Estimates for ideal, clean interfaces

{"formula": "LaRu₂ (100) [Fd3̄m]/Na (100) [Im3̄m] junction", "xc": "surrogate r2SCAN+rVV10", "interfacial work of separation [J/m^2]": 1.26}